Machine-learning estimates, not calculations

ML-r2SCAN+rVV10 predicts that Pnma Pt2Ge3(001) on I41/amd Sn(100) has a work of separation per unit area of 1.5 J/m2.
ML-r2SCAN+rVV10 predicts that Pm-3m CoGa(110) on C2/m As2Te3(001) (remark: this method failed a lab check: work of separation) has a work of separation per unit area of 1.4 J/m2.
ML-r2SCAN+rVV10 predicts that the CaGeN2(110) [I-42d]/4H SiC(10-10) interface has a work of separation per unit area of 2.2 J/m2.
ML-r2SCAN+rVV10 predicts that Ca(001) on BaO-ended BaTiO3(001) (cubic perovskite structure) (remark: this method failed a lab check: a work of adhesion's change between two substrates) has an interface separation energy of 0.6 J/m2.
ML-r2SCAN+rVV10 gives R-3m KPrTe2(0001) on P63/m PrBr3(10-10) a work of separation per unit area of 0.3 J/m2.
ML-r2SCAN+rVV10 gives the PtIn2(111) [Fm-3m]/ZnS(0001)A [P6_3mc] interface (remark: this method failed a lab check: work of separation) a work of separation per unit area of 0.9 J/m2.
ML-r2SCAN+rVV10 predicts that the Pt(110) [Fm-3m]/Cr3C2(001) [Pnma] interface has a work of separation per unit area of 5 J/m2.
ML-r2SCAN+rVV10 gives the ZrGe2(010) [Cmcm]/La2BiO2(101) [I4/mmm] interface a work of separation per unit area of 1.8 J/m2.